# Machine-learning estimates for possibly hypothetical materials

When Nb–Zr–O–N glass (25.8 at.% Nb, 7.7 at.% Zr, 39.2 at.% O and 27.2 at.% N) is calculated with ML-r²SCAN (remark: a learned potential made the glass), the static dielectric constant is 30.6.

We ran ML-RPBE on the (0001) surface of Pd7Sn2 [R-3m] and found that its adsorption energy of S by RPBE is -0.81 eV.